Learned estimates of DFT results for known or invented materials

Crystal, Symmetry, Method, Distance to the next valence band of its spin [eV]
triclinic CaNiMo₂O₈, P1̄, ML-r2SCAN, 0.06